compound, symmetry, case, theory, electron work function [eV]
FeMg17ReY3, No. 19, (101)-oriented surface, ML-r2SCAN meta-GGA, 3.5
LaRuGe, P4/nmm, (101) surface, ML-r2SCAN+rVV10, 3.4